formula; space group; method; mean electron mass [electron masses]
Nd6Si4S17; P-1; ML-r2SCAN; 2.70
orthorhombic LiAgGeO4; Imma, No. 74; ML-r2SCAN; 1.53